Estimates, from a fitted model

# ML-estimated energy gap [eV]; ML-estimated Debye temperature [kelvin]; ML-estimated formation enthalpy [eV atom⁻¹]; ML-estimated melting point [kelvin]; ML-estimated thermal conductivity λ [W/(m K)]
SnTeH2O6: 3.7 450 -1.35 1101 5.3
Sr2HgS5: 2.4 230 -1.31 1149 0.94
Rb4Cr6Ge3O17: 2.9 450 -2.24 1786 2.84
Si0.04Sn1.96S3: 1.3 220 -0.52 942 1.10
Ag2Al1.96Ga0.04SeS3: 3.1 250 -0.87 1281 0.61
Gd(AlS2)3: 2.9 350 -1.60 1464 1.39
SrB2Ti3S10: 1.5 320 -1.27 1177 1.03
Sr2Ag2ZrS5: 1.8 260 -1.56 1452 0.75
P4/nmm BiOBr0.87I0.13: 2.2 160 -1.15 882 0.86
BiOBr0.4I0.6: 1.8 160 -1.08 922 0.89
NaY4ScCd2Te10: 1.1 180 -1.30 1391 0.93
Si0.8Ge1.2FeCdO6: 2.8 440 -2.06 1472 2.92
Be2GaSe4: 2.8 320 -0.82 1468 6.6
Ta2P2CuO13: 2.9 390 -2.48 1446 3.70
Al0.12Ga0.38In0.425Fe0.075P: 1.6 350 -0.42 1256 5.1
PtAgS4: 1.0 240 -0.24 1013 4.75